Approximate values from a learned model for real and hypothetical materials

1. La2Ge10Se4S9 [#166], Se vacancy defect, in the growth limit that most favours this defect: ML-r2SCAN+rVV10 with HSE06 band edges (remark: further charges may be stable) formation energy with Fermi level in mid gap 1.63 eV
2. AgCu2AsS4 [I-42m], interstitial F: an ML model of the study of a defect (r2SCAN, against HSE06's band edges, with one trapped carrier's self-interaction removed) (remark: further charges may be stable) defect's formation energy in mid-gap, under the growth that favours it 1.27 eV
3. SnAl2Ge2O8 [#72], Al vacancy defect, in the growth limit that most favours this defect: ML-r2SCAN+rVV10 with HSE06 band edges (remark: further charges may be stable) formation energy with Fermi level in mid gap 3.09 eV
4. tricadmium silicate [#129], Al-on-Si substitution, in the growth limit that most favours this defect: ML-r2SCAN with HSE06 band edges (remark: further charges may be stable) formation energy with Fermi level in mid gap 1.36 eV
5. CdAlAsSe [R3m], Bi on Cd's site: an ML model of the study of a defect (r2SCAN+rVV10, against HSE06's band edges, with one trapped carrier's self-interaction removed) (remark: further charges may be stable) defect's formation energy in mid-gap, under the growth that favours it 1.07 eV
6. TiS2 [R-3m], interstitial Zn: an ML model of the study of a defect (r2SCAN+rVV10, against HSE06's band edges) (remark: further charges may be stable) defect's formation energy in mid-gap, under the growth that favours it 0.62 eV
7. AgInSe2 [I-42d], interstitial H, in the growth that favours it most: ML-r2SCAN+rVV10 with HSE06 band edges (remark: further charges may be stable) formation energy with Fermi level in mid gap 1.24 eV
8. ordered Cd0.5Zn0.5Te [#122], Ni at an interstitial site: an ML model of the study of a defect (r2SCAN, against HSE06's band edges) (remark: further charges may be stable) defect's formation energy in mid-gap, under the growth that favours it 1.69 eV
9. VNbO5 [#14], Zr-on-Nb substitution, in the growth limit that most favours this defect: ML-r2SCAN with HSE06 band edges (remark: further charges may be stable) formation energy with Fermi level in mid gap 0.76 eV
10. HfCrAgS4 [#3], interstitial Ag, in the growth limit that most favours this defect: ML-r2SCAN+rVV10 with HSE06 band edges (remark: further charges may be stable) formation energy with Fermi level in mid gap 0.53 eV
11. SnCuLa3Se7 [#173], Co-on-Sn substitution, in the growth limit that most favours this defect: ML-r2SCAN+rVV10 with HSE06 band edges (remark: further charges may be stable) formation energy with Fermi level in mid gap 0.60 eV
12. bismuth sulfide [#166], N-on-S substitution, in the growth limit that most favours this defect: ML-r2SCAN+rVV10 with HSE06 band edges (remark: further charges may be stable) formation energy with Fermi level in mid gap 3.03 eV
13. LiNb3O8 [Cmcm], interstitial H, in the growth that favours it most: ML-r2SCAN with HSE06 band edges (remark: further charges may be stable) formation energy with Fermi level in mid gap -0.64 eV
14. Nb2Ir2GaSb [I-42d], Sn on Sb's site, in the growth that favours it most: ML-r2SCAN with HSE06 band edges (remark: further charges may be stable) formation energy with Fermi level in mid gap 0.15 eV
15. Ga2Ca3N4 [#15], C-on-N substitution, in the growth limit that most favours this defect: ML-r2SCAN with HSE06 band edges (remark: further charges may be stable) formation energy with Fermi level in mid gap 2.51 eV
16. Y6MoO12 [R-3], Nb on Mo's site, in the growth that favours it most: ML-r2SCAN with HSE06 band edges (remark: further charges may be stable) formation energy with Fermi level in mid gap 0.70 eV